orthorhombic HfTi2CN2 [Pmc2_1], (010) slab by ML-r²SCAN → r²SCAN adsorption energy of H -0.2 eV
trigonal Ti2Fe3Sn [P-3m1], (0001) slab by ML-RPBE → RPBE-calculated hydrogen adsorption energy ΔE_H* -0.7 eV